Estimated by a model fitted to DFT

| Compound | Space group | System | Functional | Remark | Result |
|---|---|---|---|---|---|
| 4H-SiC | - | complex of substitutional N on the C sublattice and Ta in place of one Si atom | ML-estimated HSE06 | - | binding energy for N_C(+1) + Ta_Si(-1) → N_C–Ta_Si(0) 1.36 eV |
| monoclinic HfO2 | P21/c | Cu on Hf's site next to F on O's site | estimated HSE06 | shallow levels aren't counted | thermodynamic charge transition level (+1/0) from the valence band 0.66 eV |
| wurtzite GaN | P63mc | first-neighbour pair formed by I at a site normally held by N and a single Ba atom replacing Ga | ML-estimated HSE06 | - | energy released by the reaction Ba_Ga(0) + I_N(+2) → Ba_Ga–I_N(+2) 0.86 eV |
| monoclinic ZrO2 | P21/c | W atom occupying a Zr site paired with an extra, interstitial Fe atom | ML-estimated HSE06 | shallow levels aren't counted | depth of the +3/+2 level below the CBM 2.62 eV |